Machine-learning estimates, not calculations

{"compound": "Pd(001) on NbO(110) (niobium monoxide structure)", "method": "surrogate r²SCAN+rVV10", "remark": "this method has passed no lab check, and failed one on pairs that react", "work of separation [J m⁻²]": 3.64}
{"compound": "Ge2ON2(110) grown on SiO2(101) (P4_12_12)", "method": "surrogate r²SCAN+rVV10", "work of separation [J m⁻²]": 2.46}
{"compound": "Ti2GaC(0001) grown on Ni2Si(001)", "method": "surrogate r²SCAN+rVV10", "work of separation [J m⁻²]": 4.61}
{"compound": "ScPd3(100) grown on CaCN2(01-12)", "method": "surrogate r²SCAN+rVV10", "remark": "this method failed a lab check: work of separation", "work of separation [J m⁻²]": 1.02}
{"compound": "Nb3Sn(111) grown on Ti2O3(0001)", "method": "surrogate r²SCAN+rVV10", "work of separation [J m⁻²]": 2.58}
{"compound": "R-3m B6As(0001) on 6H SiC(0001)A", "method": "surrogate r²SCAN+rVV10", "work of separation [J m⁻²]": 3.91}
{"compound": "TiN(100) grown on MgRh2O4(100)", "method": "surrogate r²SCAN+rVV10", "remark": "this method failed a lab check: work of separation", "work of separation [J m⁻²]": 3.33}
{"compound": "Ir(100) grown on AlNbO4(20-1)", "method": "surrogate r²SCAN+rVV10", "remark": "this method failed a lab check: work of separation", "work of separation [J m⁻²]": 1.01}